Machine-learning estimates, not calculations

Crystal; Symmetry; Case; Functional; Remark; Result
rutile germanium(IV) oxide; -; defect pair of a missing Ge atom and S at the O position; surrogate DFT-HSE06; shallow levels aren't counted; (+4/+3) charge transition level above the VBM 0.68 eV
beta-trisilicon tetranitride; P63/m; silicon–nitrogen divacancy; ML-DFT-HSE06; shallow levels aren't counted; (-1/-2) charge transition level above the VBM 2.52 eV